These calculated values have been blurred a little, so none is exact

## α-Al2O3, carbon on the aluminum site paired with a missing aluminum atom
approximate HSE06 results
remark: C_Al–v_Al(-5) may not be converged; the host may rearrange around C_Al(-2); v_Al can rearrange into a lower defect
defect-pair binding energy for C_Al(-2) + v_Al(-3) → C_Al–v_Al(-5): -1.21 eV

## monoclinic HfO2, S occupying one O site next to the Lu_Hf substitutional defect
approximate HSE06 results
remark: the host may rearrange around Lu_Hf–S_O(+5); Lu_Hf–S_O(+5) may not be converged; the host may rearrange around S_O(+6); S_O(+6) may not be converged; a level of Lu_Hf–S_O may be missing
charge-conserving binding energy for Lu_Hf(-1) + S_O(+6) → Lu_Hf–S_O(+5): 1.85 eV

## alpha-quartz SiO2 [P3221], nearest-neighbour configuration of an interstitial Cu atom and the Mg-on-Si substitution
approximate HSE06 results
remark: the host may rearrange around Mg_Si–Cu_i(-3); Mg_Si–Cu_i(-3) may not be converged; Mg_Si–Cu_i can rearrange into a lower defect; the host may rearrange around Cu_i(-1)
pair binding energy (Mg_Si(-2) + Cu_i(-1) → Mg_Si–Cu_i(-3)): -0.42 eV

## silicon, nearest-neighbour configuration of substitutional Te on the Si site and a single Se atom replacing Si
approximate HSE06 results
binding energy (Fermi level at the valence band's top): 0.43 eV

## wurtzite GaN [P63mc], Al on Ga's site next to C on Ga's site
approximate HSE06 results
neutral-state association energy: 0.12 eV